Neural-network predictions for possibly hypothetical materials (not first-principles results).

Calculations on bilayer Co2PtSe4 with ML-r²SCAN+rVV10 (remark: this method failed a lab check) yield a separation work of 0.553 J m-2.
Calculations on bilayer Mn5Se2I6 with ML-r²SCAN+rVV10 (remark: this method failed a lab check) yield a separation work of 0.240 J m-2.
Calculations on the As2Si2O5(OH)4 homobilayer (parent space group 1) with ML-r²SCAN+rVV10 (remark: this method failed a lab check) yield a separation work of 0.277 J m-2.
Calculations on bilayer Li2WS4 with ML-r²SCAN+rVV10 (remark: this method failed a lab check) yield a separation work of 0.179 J m-2.
Calculations on bilayer CrO3 with ML-r²SCAN+rVV10 (remark: this method failed a lab check) yield a separation work of 0.283 J m-2.
With ML-r²SCAN+rVV10, we obtain for bilayer Ta2S (remark: this method failed a lab check) a separation work of 0.622 J m-2.
With ML-r²SCAN+rVV10, we obtain for bilayer BaSnF4 (remark: this method failed a lab check) a separation work of 0.322 J m-2.
Calculations on bilayer PbBi2S4 with ML-r²SCAN+rVV10 (remark: this method failed a lab check) yield a separation work of 0.280 J m-2.
With ML-r²SCAN+rVV10, we obtain for bilayer Sb2SeS2 (remark: this method failed a lab check) a separation work of 0.287 J m-2.
Calculations on bilayer Bi2Se3 with ML-r²SCAN+rVV10 (remark: this method failed a lab check) yield a separation work of 0.287 J m-2.
With ML-r²SCAN+rVV10, we obtain for bilayer InGeTe (remark: this method failed a lab check) a separation work of 0.253 J m-2.
With ML-r²SCAN+rVV10, we obtain for bilayer NiBr2 (remark: this method failed a lab check) a separation work of 0.220 J m-2.
With ML-r²SCAN+rVV10, we obtain for bilayer Mg3Fe2O5Br2 (remark: this method failed a lab check) a separation work of 0.284 J m-2.
With ML-r²SCAN+rVV10, we obtain for bilayer Zr2AgS4 (remark: this method failed a lab check) a separation work of 0.349 J m-2.
With ML-r²SCAN+rVV10, we obtain for bilayer CrTe3 (remark: this method failed a lab check) a separation work of 0.417 J m-2.
With ML-r²SCAN+rVV10, we obtain for bilayer HfTe2 (remark: this method failed a lab check) a separation work of 0.310 J m-2.
With ML-r²SCAN+rVV10, we obtain for bilayer MgY2Se6 (remark: this method failed a lab check) a separation work of 0.368 J m-2.
With ML-r²SCAN+rVV10, we obtain for bilayer CaPSe3 (remark: this method failed a lab check) a separation work of 0.215 J m-2.
Calculations on bilayer CdAl2S4 with ML-r²SCAN+rVV10 (remark: this method failed a lab check) yield a separation work of 0.307 J m-2.
With ML-r²SCAN+rVV10, we obtain for bilayer NaTa2S4 (remark: this method failed a lab check) a separation work of 0.377 J m-2.
With ML-r²SCAN+rVV10, we obtain for bilayer InOCl (remark: this method failed a lab check) a separation work of 0.211 J m-2.
Calculations on bilayer Al2Se5 with ML-r²SCAN+rVV10 (remark: this method failed a lab check) yield a separation work of 0.269 J m-2.
Calculations on bilayer Zn3In2S6 with ML-r²SCAN+rVV10 (remark: this method failed a lab check) yield a separation work of 0.501 J m-2.
Calculations on bilayer ZrTiTe4 with ML-r²SCAN+rVV10 (remark: this method failed a lab check) yield a separation work of 0.343 J m-2.